# Values estimated by a neural network for known or invented materials (not first-principles results)

Calculations on orthorhombic hafnium zirconium molybdenum phosphide (Hf3ZrMo12P4) (Cmcm, #63) with ML-DFT-r2SCAN yield an imaginary part of the interband dielectric function at 0.5 eV of 84.
Calculations on tetragonal niobium vanadium boride (NbV4B5) (P4/mmm, #123) with ML-DFT-r2SCAN yield an imaginary part of the interband dielectric function at 0.5 eV of 72.